formula	space group	system	functional	remark	result
amorphous Si-Ta-Sc-O (cation ratio Si:Ta:Sc = 38:33:29)	-	-	an ML model of a learned potential	-	density 4.5 g/cm3
RhPd₃Si₂	Pmc2₁	-	ML-r2SCAN	-	electron-phonon resistivity at 300 K 35 uOhm cm
6H-SiC(0001) with a TiPt₈ overlayer	-	-	ML-r2SCAN with HSE06 band edges	this method failed a lab check	electron Schottky barrier 1.7 eV
Th₃Sc₃Zr₄Re₇Ni₃Pb₇Sn₃	R3m	-	ML-HSE06 with spin-orbit coupling	-	predicted band gap E_g 0.3 eV
monolayer α-In₂Se₃ (tetrahedral In down) supported on Pd(100)	-	-	ML-r2SCAN+rVV10 with HSE06 band edges	this method failed a lab check	electron Schottky barrier 0.4 eV
Sr₁₁Si₄O₁₉	I4̄m2	-	ML-r2SCAN	-	predicted band gap E_g 4.3 eV
CsZnAsSe4	I-4	-	ML-r2SCAN+rVV10	-	predicted band gap E_g 1.6 eV
WNi4 on 4H-SiC(0001)	-	-	ML-r2SCAN with HSE06 band edges	this method failed a lab check	electron Schottky barrier 1.5 eV
CuPdO₂	Pbam	-	ML-r2SCAN	-	average linear thermal expansivity at T = 300 K 5 ×10⁻⁶ K⁻¹
Si₂SbAs₃	P4₁22	-	ML-HSEsol	-	ΔH_f 0.0 eV/atom
P10F10Cl2N2O2	P21	-	ML-r2SCAN+rVV10	-	effective mass (holes) 2.9 m₀
Na₄AsO₄(OH)	Pnma	-	ML-r2SCAN	without LO-TO splitting	highest phonon wavenumber at q = 0 (without LO–TO splitting) 3727 cm⁻¹
P63/mmc Tl(10-10) on R-3c Ni3C(01-12)	-	-	ML-r2SCAN+rVV10	this method failed a lab check	work of separation (WoS) 2.5 J m-2
GaN(0001) with a SnP₃ overlayer	-	-	ML-r2SCAN	-	interface energy per unit area 1.2 J m-2
amorphous SiO₂/HfO₂ with a mixed-oxide dipole layer (50% Lu, 50% Zr, 10.9×10¹⁴ cations/cm²)	-	-	ML-r2SCAN	a learned potential made the glass; this method failed a lab check; the HfO2 is largely crystalline	threshold voltage shift -0.14 V
amorphous P-Sc-O (cation ratio P:Sc = 68:32)	-	-	ML-r2SCAN+rVV10	a learned potential made the glass	modulus of elasticity 61 GPa
Mg₃Ga₁₄O₂₄	Cm	-	ML-r2SCAN	without LO-TO splitting	highest phonon wavenumber at q = 0 (without LO–TO splitting) 773 cm⁻¹
amorphous Si-Y-Ti-O (cation ratio Si:Y:Ti = 45:38:17)	-	-	an ML model of a learned potential	-	density 3.7 g/cm3
ScRh2Zn	Fm-3m	(111) surface	ML-r2SCAN	-	vacuum work function 4.0 eV
Ba₂CdRh₃Se₂S₄	Cmcm	-	ML-r2SCAN	-	bulk elastic modulus 72 GPa
Ba3RhSe5	P63/mcm	-	ML-r2SCAN	-	bulk elastic modulus 44 GPa
MgCd7Te8	F-43m	Al on Mg's site, in the growth that favours it most	ML-r2SCAN+rVV10 with HSE06 band edges	further charges may be stable	midgap formation energy -0.1 eV
Mg2Zr3SiAg3	P6/mmm	-	ML-r2SCAN	-	electron-phonon resistivity at 300 K 75 uOhm cm
amorphous Si/Mg-doped HfO₂ (8 cation % Si and 3 cation % Mg)	-	-	ML-r2SCAN with HSE06's shift	a learned potential made the glass; this method failed a lab check	predicted E_g (Tauc) 5.6 eV